# Neural-network predictions for possibly hypothetical materials

With ML-r²SCAN with HSE06's shift, we obtain for glassy Ta2O5-ZrO2-Bi2O3 (molar ratio 61.5:36.1:2.5) (remark: a learned potential made the glass; this method failed a lab check) an estimated Tauc gap of 4.65 eV.

With ML-DFT-r2SCAN, we obtain for NaBrS4·H2S (C2/c) a bulk modulus of 10.1 GPa.